Approximate values from a learned model for materials that may not exist (not simulated directly).

## Sr3Ga2P4 (C2/c, #15), pair of Ga_Sr and Sr_Ga antisite defects, charge: 0
ML-r²SCAN+rVV10 results
total energy change on exchanging the positions of two nearby atoms: 3.29 eV

## SrRh2O4 (Fd-3m), (100) surface, from the bulk band edges
ML-hybrid DFT (HSE06) results
VBM depth below vacuum: 4.53 eV

## Si2SbTe2 (R3m, #160)
ML-r²SCAN+rVV10 results
bulk elastic modulus: 36.6 GPa

## PtAuSb (C2/m, #12)
ML-DFT (r2SCAN) results
bulk resistivity at room temperature: 21.0 μΩ-cm

## Na5AuO4 (C2/m, #12), gold-site iron (Fe(Au))
ML-r²SCAN with HSE06 band edges results
remark: further charges may be stable
(0/-1) CTL above the VBM: 3.07 eV

## K2AuHg (1 0 -1) (P21/m, #11)
ML-DFT (r2SCAN) results
work function Φ: 1.89 eV

## RbSbTe2Rh2Se (P213, #198), at a temperature of 300 K
ML-DFT (r2SCAN) results
κL (isotopically pure): 1.63 W m-1 K-1

## RaNb2Mo2O12 (R-3m, #166)
ML-hybrid DFT (HSE06) results
optical dielectric constant: 3.98

## amorphous 55.1BaO–25.4B2O3–19.6Al2O3 (mol%)
ML-r²SCAN+rVV10 results
remark: a learned potential made the glass
Young's modulus (Y): 48.1 GPa

## YSc2Rh9 (P4/mmm, #123)
ML-DFT (r2SCAN) results
predicted VBM–CBM gap: 0.00 eV

## Mg6Bi3As (Ia-3), (111) surface, from the bulk band edges
ML-hybrid DFT (HSE06) results
VBM depth below vacuum: 4.51 eV

## Li4Mn2V3Sb3O16 (Cm)
ML-r²SCAN+U results
electron effective mass: 8.8 mₑ